Values estimated by a neural network for real and hypothetical materials:

When Mg5Mo2N7 (P-1) is calculated with ML-r2SCAN, the shear modulus is 90 GPa.
We ran ML-r2SCAN on H in Cu at 800 K and found that its free energy of grain boundary segregation is -0.20 eV.